# ML estimates for real and hypothetical materials (not first-principles results)

amorphous Pb-Ga-Te-O (cation ratio Pb:Ga:Te = 55:25:20) was studied in ML-r2SCAN (remark: a learned potential made the glass), where its static dielectric constant equals 18. an Au (110) (Fm-3m) contact to La2TiO5 (100) (Pnma) was studied in ML-r2SCAN+rVV10 with HSE06 band edges (remark: this method failed a lab check), where its electron barrier equals 2.4 eV.